Estimated by a model fitted to DFT

estimated r2SCAN gives Se migration by the vacancy mechanism in HfO2 (Pca21) (polar orthorhombic, on O's site, paired with a vacancy of O, charge 0) a migration barrier of 2.96 eV.
surrogate HSE06 predicts that W on the C sublattice next to one S atom in place of a host C atom in 4H-SiC (P63mc) (remark: shallow levels aren't counted) has a +4/+3 level relative to the VBM of 0.96 eV.